Estimated by a model fitted to DFT

compound	method	remark	work of separation [J/m²]
Ni3Sn4(001) (C2/m)/NbIr3(100) (Pm-3m) stack	ML-estimated r2SCAN+rVV10	-	3.9
P6222 NbSi2(10-11) on P63/mmc Ru(0001)	ML-estimated r2SCAN+rVV10	-	4.76
I4/mmm OsAl2(001) on Fd-3m Ca2Ta2O7(100)	ML-estimated r2SCAN+rVV10	-	1.02
neodymium hexaboride (111) (Pm-3m)/molybdenum dioxide (10-1) (P21/c) stack	ML-estimated r2SCAN+rVV10	-	1.82
ZrMo2(100) (Fd-3m)/lead(100) (Fm-3m) stack	ML-estimated r2SCAN+rVV10	-	2.62
lanthanum fluoride selenide (10-12) (P63/mmc)/indium monoselenide (0001) (P63/mmc) stack	ML-estimated r2SCAN+rVV10	-	0.3
barium(110) deposited on hafnium nitride (001) (rock salt structure)	ML-estimated r2SCAN+rVV10	this method has passed no lab check, and failed one on pairs that react	1.05
Pbcn W2C(101) on P6/mmm HfB2(10-11)	ML-estimated r2SCAN+rVV10	-	4.57
Cs2PtC2(10-10) (P-3m1)/magnesium indium sulfide (100) (Fd-3m) stack	ML-estimated r2SCAN+rVV10	-	0.48
TiGa3(101) (I4/mmm)/titanium trialuminide (001) (I4/mmm) stack	ML-estimated r2SCAN+rVV10	-	3.05
calcium zirconate (001) (Pnma)/barium zirconate (110) (Pm-3m) stack	ML-estimated r2SCAN+rVV10	-	3.05
Ti3Ge(101) (I-4)/molybdenum dioxide (100) (P21/c) stack	ML-estimated r2SCAN+rVV10	-	3.29
Fm-3m Al(111) on Fm-3m PbSe(111)	ML-estimated r2SCAN+rVV10	this method failed a lab check: work of separation	0.45
cobalt(0001) deposited on germanium dioxide (0001) (quartz structure)	ML-estimated r2SCAN+rVV10	this method failed a lab check: a work of adhesion's change between two substrates	0.34
Fm-3m ScB12(110) on P4/mmm NbIr(101)	ML-estimated r2SCAN+rVV10	-	4.52
TmMg(110) (Pm-3m)/BaAgSb(10-10) (P63/mmc) stack	ML-estimated r2SCAN+rVV10	this method failed a lab check: work of separation	1.1
ScNiBi(100) (F-43m)/barium indate (100) (Ima2) stack	ML-estimated r2SCAN+rVV10	-	3.2
titanium digermanide (001) (Fddd)/SrCuAs(11-20) (P63/mmc) stack	ML-estimated r2SCAN+rVV10	this method failed a lab check: work of separation	1.41
tungsten(111) (Im-3m)/yttrium oxyfluoride (01-12) (R-3m) stack	ML-estimated r2SCAN+rVV10	this method failed a lab check: work of separation	1.37
TiIr3(100) (Pm-3m)/gallium selenide (0001) (P63/mmc) stack	ML-estimated r2SCAN+rVV10	this method failed a lab check: work of separation	1.31
CuAu3(111) (Pm-3m)/neodymium oxychloride (001) (P4/nmm) stack	ML-estimated r2SCAN+rVV10	this method failed a lab check: work of separation	0.38
molybdenum(100) (Im-3m)/lanthanum bromide (11-20) (P63/m) stack	ML-estimated r2SCAN+rVV10	this method failed a lab check: work of separation	0.89
Sr3SnO(110) (Pm-3m)/Ta3Al2C(110) (P4132) stack	ML-estimated r2SCAN+rVV10	-	1.74
TiRe(110) (Pm-3m)/Pd4Se(001) (P-421c) stack	ML-estimated r2SCAN+rVV10	-	4.79